Estimates, from a fitted model

ML-estimated volume per atom [Å³/atom]:
CePt3S4: 18.99
BaYAgTe2S: 28.7
Gd0.6Tm0.4Si: 21.6
Ta4Zn3Ag2H4O12: 12.02
Ca5Gd5O13: 14.58
C12H15SI2: 11.97
YbH6N2Cl3: 13.33
SrCoSn3: 24.0
Sr4ErB3Se10: 25.5
Nd2Be2GeO7: 11.68
YbSn2Co: 21.1
K0.1Ag0.9H4C2S2As3: 16.82
Na2TbLi4Sb3: 22.9
K2PtP2: 26.2
Na2Cu2Ge4H4O13: 11.37
K2Pt0.95Se0.05S2: 24.4
BaCsF6Ho: 18.72
Hf2AuSb3: 22.8
MgSb6I2O11: 18.09
Zr2CoAgF11: 14.91
Ti3H8As2O8: 10.50
CaMgHS [P4/nmm]: 17.38
H7Ga6ClGeBr: 17.52
CsPt2O3: 19.27
Ba2KOsO6: 15.80
H2Si3SN0.2C0.8Cl2 [P-1]: 19.36
FeO9Sb2Sr3: 12.97
Ga5Ge3S [P63/mcm]: 20.1
KDyCl4O12: 15.47
RuBC5Br2O5: 18.48
CeSnAu2 [Fm-3m]: 22.4
Si3.6Ge0.4N: 16.65